Estimated by a model fitted to DFT

{"formula": "P63/mmc C(0001) on I4/mmm RbAgO(110)", "xc": "ML-r²SCAN+rVV10", "remark": "this method failed a lab check: work of separation", "work of separation [J m⁻²]": 0.31}
{"formula": "orthorhombic Nb5B6(010) on a hexagonal niobium gallium carbide (0001) substrate", "xc": "ML-r²SCAN+rVV10", "work of separation [J m⁻²]": 4.68}
{"formula": "δ-Ni2Si(001) on an orthorhombic disilicon dinitride oxide (010) substrate", "xc": "ML-r²SCAN+rVV10", "remark": "this method failed a lab check: work of separation", "work of separation [J m⁻²]": 2.4}
{"formula": "rhombohedral TiNb3O6(10-11) on a cubic lead selenide (110) substrate", "xc": "ML-r²SCAN+rVV10", "work of separation [J m⁻²]": 0.93}